Estimates, from a fitted model

ML-estimated lattice constant a [Å]
cubic Ca2Ta2Se7 (Fd-3m, no. 227) | 10.01
tetragonal SrGe1.58Au2.42 (I4/mmm, no. 139) | 4.874
tetragonal Ba2Zn2Se2OF2 (I4/mmm, no. 139) | 4.249
cubic Ag2NaFeH6 (Fm-3m, no. 225) | 7.17
cubic V4GeSe4O4 (F-43m, no. 216) | 8.18
cubic Cr0.072Ru0.928 (Fm-3m, no. 225) | 5.557
hexagonal GdCdSn (P-62m, no. 189) | 6.264
tetragonal NaRb2DyBr6 (I4/mmm, no. 139) | 10.39
hexagonal Nd16Al10Ag3 (P-62m, no. 189) | 9.63
hexagonal NF4As4O6Cl (P6/mmm, no. 191) | 8.87
hexagonal PdCoCr3O8 (P63mc, no. 186) | 6.59
cubic HgCr0.1Mo5.9Cl14 (Pn-3, no. 201) | 13.19
GdSiNi2 (P6222) | 5.152
cubic Al4Pt2C (Fd-3m, no. 227) | 8.10
tetragonal Ba1.7La0.3ZnO4 (I4/mmm, no. 139) | 5.746
tetragonal YbGe4 (P4/mbm, no. 127) | 6.38
tetragonal Cu3As0.3Sb0.7S4 (I-42m, no. 121) | 5.465
TaW2 (Fd-3m) | 6.87
tetragonal Ni2S2I2O5 (P-4, no. 81) | 6.73
Pb0.67Ba0.475Zr0.33Ti0.525O3 (Pm-3m) | 3.878